Surrogate-model predictions (not calculations):

ML-r2SCAN+rVV10 run on bilayer Ti3Br8 (remark: this method failed a lab check) finished: work of separation = 0.203 J/m²
ML-r2SCAN run on cubic cadmium chromium selenide (CdCr2Se4) (Fd-3m), neutral Cr vacancy, Cr-rich conditions finished: formation energy = 4.13 eV
an ML model of a learned potential run on amorphous AsSe (atomic ratio As:Se = 42:58) finished: density = 4.24 g/cm³
ML-HSE06 run on monoclinic NiAsP (Cc), Ni on the P site (remark: further charges may be stable) finished: transition level above valence band (0/-1) = 0.21 eV
ML-r2SCAN run on triclinic SbAlTeO5 (P-1), neutral O vacancy, O-rich conditions finished: formation energy = 3.47 eV
ML-HSE06 run on monoclinic Sr5Mg3Al6Zn3S3O17 (P21/c) finished: predicted band gap = 4.22 eV
ML-r2SCAN+rVV10 run on Ia-3d Y3Al5O12(110) on P-3m1 Ni2In3(01-11) (remark: this method failed a lab check) finished: work of separation = 1.52 J/m²
ML-r2SCAN+rVV10 with HSE06 band edges run on tetragonal Mg2HgCdSe4 (I-42m), Cd-site Pt, in the growth regime where the defect forms most readily (remark: further charges may be stable) finished: formation energy with Fermi level in mid gap = 1.96 eV
ML-r2SCAN run on CuSn2S4 (Fd-3m), neutral Cu vacancy, Cu-rich finished: formation energy = 0.50 eV
ML-r2SCAN run on ZrNiS (F-43m) finished: phonon-limited resistivity at 300 K = 72 μΩ cm
ML-HSE06 run on BiNi2AlO6 (R3), (01-12) surface, from the bulk band edges finished: ionization energy = 7.02 eV
ML-r2SCAN+rVV10 with HSE06 band edges run on P4/mmm TiAl(110) on Fd-3m Ge(111), fit 2 (remark: this method failed a lab check) finished: electron barrier = 0.58 eV
ML-r2SCAN+rVV10 run on trigonal MnZn2P2 (P-3m1) finished: electron effective mass = 0.44 electron masses
ML-r2SCAN run on CdBeSe2 (Cm) finished: electronic permittivity by r2SCAN = 6.12
ML-r2SCAN with HSE06's shift run on amorphous Al25.2La14.8O60 (remark: a learned potential made the glass; this method failed a lab check) finished: predicted Tauc gap = 5.89 eV
ML-r2SCAN run on monoclinic Ti2SiN (Cm) finished: formation energy = -1.27 eV per atom
ML-r2SCAN+U run on trigonal GdNi2IrPtO10 (P-31c) finished: plasma frequency = 0.87 eV
ML-r2SCAN+rVV10 run on P42/mnm FeF2(001) on P-6m2 LiPd(10-10) (remark: this method failed a lab check) finished: work of separation = 1.80 J/m²
ML-HSE06 run on triclinic C22H14O (P-1) finished: static dielectric constant = 3.87
ML-HSE06 run on triclinic sodium cobalt pyrophosphate (Na2CoP2O7) (P-1) finished: electronic permittivity = 2.46
ML-r2SCAN run on InAlAs2 (110)/MgB2 interface finished: interface energy = 0.89 J/m²
ML-r2SCAN run on largely disordered BeHf/Al2O3 stack, interfacial oxygen 2 nm⁻² (remark: a learned potential made the glass) finished: unrelaxed work of separation = 3.71 J/m²
ML-DD-RSH-CAM run on Li2BeCl4 (Pmn21), Be on Cl's site (remark: further charges may be stable) finished: transition level above valence band (+1/0) = 5.82 eV
ML-HSE06 run on triclinic Be4TiN4 (P-1), Ti on the Be site (remark: further charges may be stable) finished: transition level above valence band (+1/0) = 2.92 eV
ML-r2SCAN run on Sr2Fe3RuSi4 (P4/nmm) finished: bulk modulus = 70 GPa
ML-r2SCAN+rVV10 with HSE06 band edges run on single-layer SnSe2 contacted by Rh (111) (remark: this method failed a lab check) finished: electron barrier = 0.12 eV
ML-BEEF-vdW, on RPBE's structures run on Sn2Pt2Al (R-3m), (0001) surface finished: adsorption energy of CO by BEEF-vdW = -0.13 eV
ML-r2SCAN run on trigonal Mg2Al3Ru3 (P-3) finished: shear modulus = 70 GPa
ML-r2SCAN+rVV10 run on orthorhombic Rb2PtS2 (011)/palmierite-type Sr3V2O8 (0001) (remark: this method failed a lab check) finished: work of separation = 0.72 J/m²
ML-r2SCAN run on tetragonal Li2GeN2 (I-42d), (101) surface plane, from the bulk band edges finished: ionization energy = 4.23 eV
ML-r2SCAN with HSE06 band edges run on tetragonal MgHgZn2O4 (I-42m), Mg-site Gd (remark: further charges may be stable; 4f levels left out) finished: transition level above valence band (+1/0) = 1.80 eV
ML-r2SCAN+rVV10 with HSE06 band edges run on tetragonal BaTiO3 (100) with a tetragonal W5Si3 (110) overlayer, fit 3 (remark: this method failed a lab check) finished: electron barrier = 0.21 eV